| formula | space group | case | method | remark | result |
|---|---|---|---|---|---|
| NaBrO2·3H2O | #2 | - | ML-r²SCAN+rVV10 | - | electron effective mass m* 1.90 m₀ |
| 1L-GaTe supported on Y(10-10) | - | - | ML-r²SCAN+rVV10 with HSE06 band edges | this method failed a lab check | Schottky barrier height for electrons 1.23 eV |
| CaBe2Si2O7·H2O | #41 | Ca and Be on each other's sites, charge: 0 | ML-r²SCAN | - | ΔE for site exchange of a nearby atom pair 3.44 eV |
| Ca7Cd3N2 | #12 | - | ML-r²SCAN | - | estimated Eg 0.00 eV |
| (110)-oriented MoRhSc3 surface | #107 | - | ML-r²SCAN | - | γ_surf 1.39 J/m2 |
| Br2I2Nb | #71 | substitutional O impurity at the Br site (OBr) | ML-HSE06 | further charges may be stable | transition level ε(0/-) measured from the VBM 1.08 eV |
| amorphous Cu39Ge34La16Si11 oxide | - | - | ML-r²SCAN+rVV10 | a learned potential made the glass | material density 4.92 g/cm³ |
| lanthanum phosphorus silicon hafnium oxide glass (La0.57P0.2Si0.16Hf0.07O1.815) | - | - | ML-r²SCAN with HSE06's shift | a learned potential made the glass; this method failed a lab check | estimated Tauc optical gap 5.97 eV |